Estimates, from a fitted model

Columns: ML-estimated volume per atom [Å³ per atom]; ML-estimated characteristic Debye temperature [K]; ML-estimated melting point [K]; ML-estimated coefficient of thermal conductivity [W/(m K)]
La3Co29Si4Bi10 15.3 261 1325 3.5
Sn2CO3F2 15.7 219 654 1.6
Li2GeB4O9 [P2_1] 9.6 627 1165 3.7
Ni2Os2O7 10.2 469 1581 9
Ti0.8Zr0.2B2 8.9 1118 3328 90
Nd3NO7 14.0 374 1767 1.4
PdTe3I 30 151 798 2.7
H9RhN3Br3 12.6 237 530 1.5
KCu3VTe4 27 166 1039 1.3
ZrTaSb 21 269 2314 15
Tb2Nb2C3 15.2 435 2442 18
CaAl2Br8 [Pbca] 33 134 501 0.56
Cs3Cu2Te5 38 139 876 0.8
CoH5C3BrO5 11.5 295 529 1.7
CaV2Cr4Fe3O15 10.0 626 1836 4.2
LuCd 24 210 1484 31